ML-r²SCAN+rVV10, against HSE06's band edges predicts that a hydrogen interstitial (H<sub>i</sub>) in Sr<sub>3</sub>B<sub>2</sub>N<sub>4</sub> in Pm-3m, #221 has a deepest defect energy level (above the VBM or below the CBM, whichever is closer) of 0.81 eV.
ML-r²SCAN+rVV10, against HSE06's band edges gives interstitial Fe in IOCl in R-3 a deepest defect energy level (above the VBM or below the CBM, whichever is closer) of 1.08 eV.